Machine-learning estimates for known or invented materials.

Sr3Al2O6 (space group R3c), Al vacancy by ML-HSE06 hybrid DFT (remark: further charges may be stable) -> acceptor level (0/-1) above Ev 1.81 eV
ZnAlSeP (space group Pmc21), O on P's site by ML-HSE06 hybrid DFT (remark: further charges may be stable) -> acceptor level (0/-1) above Ev 1.77 eV
monoclinic HfSi₂O₆ (space group C2/c), Al_Hf defect by ML-r2SCAN with HSE06 band edges (remark: further charges may be stable) -> acceptor level (0/-1) above Ev 1.85 eV
monoclinic NaInAs (space group C2/m), Asᵢ defect by ML-r2SCAN+rVV10 with HSE06 band edges (remark: further charges may be stable) -> acceptor level (0/-1) above Ev 0.43 eV
monoclinic Ba₂Ca(BO₃)₂ (space group C2/m), Be_B defect by ML-r2SCAN with HSE06 band edges (remark: further charges may be stable) -> acceptor level (0/-1) above Ev 1.46 eV
cubic Zn₃BeSe₄ (space group P4̄3m), Li_Be defect by ML-DD-RSH-CAM (remark: further charges may be stable) -> acceptor level (0/-1) above Ev 0.23 eV
BaBi2B4O10 (space group P21/c), N on O's site by ML-r2SCAN with HSE06 band edges (remark: further charges may be stable) -> acceptor level (0/-1) above Ev 1.81 eV
monoclinic NbON (niobium oxynitride) (space group P2₁/c), Hᵢ defect by ML-r2SCAN with HSE06 band edges (remark: further charges may be stable) -> acceptor level (0/-1) above Ev 2.80 eV